# Approximate values from a learned model for real and hypothetical materials

When a neutral Vac_Te center in Ba4Al2Te2S5 (space group P4/mbm) (Te-rich) is calculated with ML-r²SCAN+rVV10, the E_f is 3.20 eV.